Q: What does ML-r²SCAN+rVV10 give for ZrSb (space group R-3m)?
A: The imaginary part of the interband dielectric function at 0.5 eV is 39.